Estimates from a network trained on simulations for known or invented materials (not calculations).

With ML-r²SCAN+U+rVV10, we obtain for Cr$_{12}$Pd$_{6}$O$_{27}$Cl$_{4}$F$_{2}$ (001) (C2) a VBM depth below vacuum of 6.74 eV. Calculations on the (100) surface of K2HgSnO4 (I-42m) with ML-r²SCAN+rVV10 yield a VBM depth below vacuum of 5.88 eV. With ML-DFT-r2SCAN, we obtain for CaSbTe$_{2}$Cl (0001) (R$\bar{3}$m) a VBM depth below vacuum of 5.61 eV. With ML-DFT-r2SCAN, we obtain for CuHgPtO$_{4}$ (101) (Imma) a VBM depth below vacuum of 5.13 eV.